ML estimates (not simulated directly)

With ML-GGA-PBEsol, we obtain for IrTi4N3 (space group P6_3/mmc) a bulk resistivity at room temperature of 38.8 μΩ-cm. Calculations on Sn3Ni6Mg7La8Ca2 (space group P2/m) with ML-GGA-PBEsol yield a bulk resistivity at room temperature of 116 μΩ-cm. With ML-GGA-PBEsol, we obtain for CaTh2Sb3 (space group Pbam) a bulk resistivity at room temperature of 46.2 μΩ-cm. With ML-GGA-PBEsol, we obtain for MnCo4Ga3 (space group Pmmm) a bulk resistivity at room temperature of 19.3 μΩ-cm. Calculations on SbAsAu2N2 (space group P6_3mc) with ML-r2SCAN meta-GGA yield a bulk resistivity at room temperature of 50 μΩ-cm. Calculations on Dy6PrS8 (space group Fm-3m) with ML-r2SCAN meta-GGA yield a bulk resistivity at room temperature of 27.5 μΩ-cm. Calculations on Pb2Ag2ScDy2La (space group Imma) with ML-GGA-PBEsol yield a bulk resistivity at room temperature of 80 μΩ-cm. Calculations on Pd2WGe3 (space group P4/mmm) with ML-r2SCAN meta-GGA yield a bulk resistivity at room temperature of 25.5 μΩ-cm.